A fitted model's guesses for possibly hypothetical materials

According to ML-GGA-PBEsol, a (221) slab of Mg6Pb intermetallic (space group Cmcm) has a vacuum work function of 3.79 eV.
At the ML-r2SCAN+rVV10 level, I-42m Cu2CdGeTe4 (001) covered by Pm-3m HoMg (110) (remark: this method failed a lab check) shows an interface separation energy of 2.01 J m⁻².
According to ML-r2SCAN+rVV10, Cu2Ta3NbO11 (copper tantalum niobium oxide) (space group C2/c) has a bulk modulus K of 197 GPa.
According to ML-r²SCAN, the (001) surface of BaMg6Zn2 (space group P2/m) has a vacuum work function of 2.82 eV.
According to ML-HSE06 with spin–orbit coupling, the Zn0.3125Mg0.6875Se0.3125Te0.6875/CdTe heterojunction, pseudomorphic on CdTe(110) (remark: this method failed a lab check) has a CBO (CdTe − Zn0.3125Mg0.6875Se0.3125Te0.6875) of -0.24 eV.
According to ML-r2SCAN+rVV10 with HSE06 band edges, I41/amd Mo2N(101) on Pbca HfO2(010) (remark: this method failed a lab check) has an electron barrier height of 1.58 eV.
According to ML-r²SCAN, EuY intermetallic (space group Pnma) has a bulk modulus K of 24.8 GPa.
At the ML-r²SCAN level, Cd3O(OH)4 (space group P-3m1) shows a r2SCAN electronic dielectric constant of 3.63.
At the ML-r2SCAN+rVV10 level, the (100) surface of Pb5S2I6 (space group C2/m) shows an ionization potential (IP) of 6.14 eV.
According to ML-r2SCAN with HSE06 band edges, the ZrGe2/c-BN (001) contact (remark: this method failed a lab check) has an electron barrier height of 3.32 eV.
According to ML-r2SCAN+rVV10, Ir (001) on ζ-Fe2N-type Mo2C (101) (remark: this method failed a lab check) has a work of interfacial separation per unit area of 5.03 J m⁻².
According to ML-r2SCAN+D3, a-As5Sb35Se50S10 (remark: a learned potential made the glass) has a ΔE_form of -0.17 eV atom⁻¹.
At the ML-r2SCAN with HSE06 band edges level, the CaAl2/CdSe (10-10) contact (remark: this method failed a lab check) shows an electron barrier height of -0.42 eV.
According to ML-r2SCAN+U, GdMn3V4O12 (space group R-3) has a mh* of 5.2 mₑ.
According to ML-r2SCAN+rVV10, Sr9Y3Cr6SbSe17 (space group Pm) has an estimated band gap of 0.03 eV.
At the ML-r2SCAN+rVV10 level, Fm-3m Cu (111) covered by C2/m Ga4GeO8 (001), coincidence cell 4 (remark: this method failed a lab check) shows an interface separation energy of 1.52 J m⁻².
According to ML-HSE, amorphous 36.5Al2O3·22.2La2O3·41.3SiO2 (remark: a learned potential made the glass) has an estimated bandgap energy with band tails included of 5.53 eV.
According to ML-r2SCAN+rVV10 with HSE06 band edges, Te vacancy in CaLaLiTe3 (space group P2/c) (remark: further charges may be stable) has a (1+/0) donor level above the valence band of 1.68 eV.
According to ML-r²SCAN, RbSc2SnO2 (space group P-3m1) has an E_f of -2.24 eV atom⁻¹.
According to ML-r²SCAN, the LaGa2/H-terminated diamond (110) contact has an interface energy per unit area of 0.15 J m⁻².
According to ML-r2SCAN+rVV10, amorphous Mo48Zn40W12 oxide (remark: a learned potential made the glass) has an elastic modulus of 48.1 GPa.
At the ML-r2SCAN with HSE06's shift level, amorphous 76.3SiO2·16.1TiO2·7.5Li2O (remark: a learned potential made the glass; this method failed a lab check) shows an estimated Tauc gap of 4.80 eV.
According to ML-DFT-LDA, RbSeS (space group P-1) has an E_f of -0.71 eV atom⁻¹.
According to ML-r²SCAN, ZrRhIr2 intermetallic (space group P4/mmm) has an estimated band gap of 0.00 eV.